Surrogate-model predictions

## film of Fm-3m Ir (111) on R32 Ni3S2 (10-11)
ML-estimated r2SCAN+rVV10 results
work of interfacial separation: 2.7 J/m²

## film of P63/mmc Tc (10-10) on I-42d CuAlTe2 (110)
ML-estimated r2SCAN+rVV10 results
remark: this method failed a lab check: work of separation
work of interfacial separation: 2.1 J/m²